Surrogate-model predictions

Formula  Space group  System  Theory  Remark  Result
alpha-quartz SiO2  P3221  1NN complex of Ga occupying one Si site with Re substituting for Si  estimated HSE06  shallow levels aren't counted  transition level above valence band (+1/0) 2.62 eV
crystalline InGaZnO4, with Ga and Zn ordered in rows  -  Ca substituting for In adjacent to Ca on the Ga sublattice  estimated HSE06  -  binding energy associated with Ca_Ga(-1) + Ca_In(-1) → Ca_Ga–Ca_In(-2) -0.36 eV
tetragonal ZrO2  -  Sb on the Zr site paired with a Zr vacancy with charge -3  ML-predicted HSE06  -  migration enthalpy 3.1 eV
bixbyite In2O3  -  Ge occupying one In site next to Te occupying one O site  estimated HSE06  -  neutral binding energy 0.61 eV
silicon  -  nearest-neighbour pair of N on the Si sublattice and the Ti-on-Si substitution  estimated HSE06  shallow levels aren't counted  +1/0 level relative to the VBM 0.43 eV
Ge  Fd-3m  interstitial Ta atom in charge state +2, diamond-cubic  ML-predicted HSE06  -  migration barrier 1.8 eV
wurtzite AlN  P63mc  Hf on Al's site next to P on N's site  ML-HSE06  -  binding energy of the pair in charge state -1 0.55 eV
diamond  -  first-neighbour pair formed by Mg at a site normally held by C and an extra Cu atom between lattice sites  estimated HSE06  -  association energy for Mg_C(-1) + Cu_i(+1) → Mg_C–Cu_i(0) 3.41 eV